In0.625Al0.25Ga0.125As/Cd0.875Mg0.125S0.8125Te0.1875 heterojunction on InP(001) | ML-HSE06+SOC (remark: this method failed a lab check) | band offset VBM(first layer) − VBM(second layer): 0.78 eV
Sc15In3Cu3Si6NiPd3 (P2_1/m) | ML-r2SCAN+rVV10, quasi-harmonic to first order | r²SCAN orientation-averaged coefficient of linear thermal expansion at 300 K: 10.8 10⁻⁶/K
Y8C4Bi (C2/m) | ML-DFT (r2SCAN) | rigidity modulus: 39.3 GPa
glassy Ge0.09Te0.55S0.36 | ML-r2SCAN+rVV10 (remark: a learned potential made the glass) | Young's modulus E: 17.7 GPa